Approximate values: calculated results with some random noise added.

Approximate r2SCAN | a crystalline Ta₃HfN₄/a-Al₂O₃ stack, with 7 O/nm² at the interface (remark: a learned potential made the glass) | work per unit area to separate the interface without relaxation | about 3.9 J/m²
Q: What is the approximate r2SCAN work per unit area to separate the interface without relaxation for a crystalline AlTa/a-ZrO₂ stack, with 7 O/nm² at the interface (remark: a learned potential made the glass)? A: 2.6 J/m².
Method: approximate r2SCAN; property: work per unit area to separate the interface without relaxation; structure: a Mo₃W/a-Al₂O₃ stack (remark: a learned potential made the glass); value: about 2.7 J/m².
For a crystalline AgIr/a-HfO₂ stack, with 2 O/nm² at the interface (remark: a learned potential made the glass), the approximate r2SCAN work per unit area to separate the interface without relaxation is about 2.3 J/m².
